Surrogate-model predictions

ML-estimated r²SCAN+rVV10 gives Cmmm Ta5B6(010)/Pm-3m HfRu(110) an interfacial work of separation of 5.43 J m⁻².
ML-estimated r²SCAN+rVV10 gives P-6m2 LiPd(10-10) on Pnma CaZrO3(010) (remark: this method failed a lab check: work of separation) an interfacial work of separation of 1.7 J m⁻².
ML-estimated r²SCAN+rVV10 predicts that Pbca ZnAs(010)/Fd-3m Ge(100) has an interfacial work of separation of 1.24 J m⁻².
ML-estimated r²SCAN+rVV10 gives Ag(001) on LiTaO3(11−20) (lithium niobate structure) (remark: this method failed a lab check: a work of adhesion's change between two substrates) an interfacial work of separation of 0.77 J m⁻².